* Ag₂Ge₂Te₉Se₁₄ (P2, #3): ML-r²SCAN+rVV10 formation energy per atom -0.06 eV per atom
* cubic RuAl(100)/hexagonal Sc₅Ge₃(10-10) interface, lattice match 2: ML-r²SCAN+rVV10 (remark: this method failed a lab check) interface separation energy 5.06 J/m^2
* Sc₆CoAg₅Sn (0001) surface (R-3, #148): ML-RPBE DFT-RPBE adsorption energy E_ads of N -1.71 eV
* crystalline BiW–a-HfO₂ interface, with 7 O/nm² at the interface: ML-r²SCAN (remark: a learned potential made the glass; this method failed a lab check) effective work function 4.67 eV
* CuSiO₃ (copper metasilicate) (C2/c, #15), for T = 300 K: ML-r²SCAN+U isotopically pure lattice thermal conductivity 5.4 W/m-K
* Ta₃AsCo₃ (P6₃/m, #176): ML-r²SCAN+rVV10 shear modulus of elasticity 101 GPa
* Mg₆MnSnIr₂Pd (P2/m, #10): ML-r²SCAN shear modulus of elasticity 43.1 GPa
* Mo(110)/ML PbI₂: ML-r²SCAN+rVV10 with HSE06 band edges (remark: this method failed a lab check) Schottky barrier height for electrons 1.05 eV